Values estimated by a neural network for known or invented materials (not calculations):

Within ML-r2SCAN+rVV10, amorphous Al21Se24Te55 (remark: a learned potential made the glass) is found to have an E of 21.5 GPa.
Within ML-r2SCAN+rVV10, amorphous 43ZrO2-30TiO2-27HfO2 (mol%) (remark: a learned potential made the glass) is found to have an E of 137 GPa.
Within ML-r2SCAN+rVV10, amorphous 63HfO2-37GeO2 (mol%) (remark: a learned potential made the glass) is found to have an E of 114 GPa.
Within ML-DFT (r2SCAN), amorphous Zr71B11Al18 (remark: a learned potential made the glass; the modulus is about 15% above a fully relaxed glass's) is found to have an E of 91 GPa.
Within ML-r2SCAN+rVV10, amorphous 65.8HfO2-14.8Y2O3-14.1La2O3-5.4Nb2O5 (mol%) (remark: a learned potential made the glass) is found to have an E of 117 GPa.
amorphous Zr60Ni27Al13 was studied in ML-DFT (r2SCAN) (remark: a learned potential made the glass; the modulus is about 15% above a fully relaxed glass's), where its E equals 85 GPa.
Within ML-DFT (r2SCAN), amorphous Zr52W31Ni17 (remark: a learned potential made the glass; the modulus is about 15% above a fully relaxed glass's) is found to have an E of 95 GPa.
amorphous Al0.78Ba0.16B0.06O0.786N0.423 was studied in ML-r2SCAN+rVV10 (remark: a learned potential made the glass), where its E equals 121 GPa.
amorphous Co54H38Zr8 (2.568 g/cc) was studied in ML-r2SCAN+rVV10 (remark: a learned potential made the glass), where its E equals 221 GPa.
Within ML-r2SCAN+rVV10, amorphous 64TiO2-24SiO2-12ZrO2 (mol%) (remark: a learned potential made the glass) is found to have an E of 103 GPa.
Within ML-r2SCAN+rVV10, amorphous Zn36Sn27As22Hf15 oxide (remark: a learned potential made the glass) is found to have an E of 104 GPa.
amorphous 30.7Ta2O5-43.1ZnO-26.1HfO2 (mol%) was studied in ML-r2SCAN+rVV10 (remark: a learned potential made the glass), where its E equals 105 GPa.
Within ML-r2SCAN+rVV10, amorphous 34.6Bi2O3-52.9TiO2-12.5Y2O3 (mol%) (remark: a learned potential made the glass) is found to have an E of 75 GPa.
amorphous As13Ge87 was studied in ML-r2SCAN+rVV10 (remark: a learned potential made the glass), where its E equals 70 GPa.
Within ML-r2SCAN+rVV10, amorphous 60Ta2O5-40PbO (mol%) (remark: a learned potential made the glass) is found to have an E of 66 GPa.
Within ML-r2SCAN+rVV10, amorphous Mo75Si20N5 (2.944 g/cc) (remark: a learned potential made the glass) is found to have an E of 282 GPa.
Within ML-r2SCAN+rVV10, amorphous 73.2La2O3-12.5ZnO-5.4Ga2O3-8.9PbO (mol%) (remark: a learned potential made the glass) is found to have an E of 74 GPa.
Within ML-r2SCAN+rVV10, amorphous B83In17 (2.494 g/cc) (remark: a learned potential made the glass) is found to have an E of 224 GPa.
Within ML-r2SCAN+rVV10, amorphous 63.8ZnO-28.1TeO2-8.1Al2O3 (mol%) (remark: a learned potential made the glass) is found to have an E of 74 GPa.
Within ML-r2SCAN+rVV10, amorphous 86.3SiO2-9.3Al2O3-4.4GeO2 (mol%) (remark: a learned potential made the glass) is found to have an E of 70 GPa.
Within ML-r2SCAN+rVV10, amorphous Si49B31P20 oxide (remark: a learned potential made the glass) is found to have an E of 49.0 GPa.
amorphous Sn0.53Si0.31Ti0.16O1.556N0.296 was studied in ML-r2SCAN+rVV10 (remark: a learned potential made the glass), where its E equals 97 GPa.
amorphous 58.7La2O3-23.8SiO2-17.5TiO2 (mol%) was studied in ML-r2SCAN+rVV10 (remark: a learned potential made the glass), where its E equals 82 GPa.
Within ML-DFT (r2SCAN), amorphous Co75B18La7 (remark: a learned potential made the glass; the modulus is about 15% above a fully relaxed glass's) is found to have an E of 134 GPa.